Predictions of a model fitted to DFT for real and hypothetical materials:

| compound | space group | theory | result |
|---|---|---|---|
| Hf3Cu5Sb8S5 | P-3 | ML-r2SCAN+rVV10 | plasma frequency 2.63 eV |
| RbHf4N5 | P63mc | ML-r²SCAN | plasma frequency 3.66 eV |
| Fe4Ni2GeSi | P-4m2 | ML-r2SCAN, from the Fermi surface | mean plasma frequency 5.59 eV |
| Ti5ZnGa3 | P63/mcm | ML-r²SCAN | plasma frequency 2.30 eV |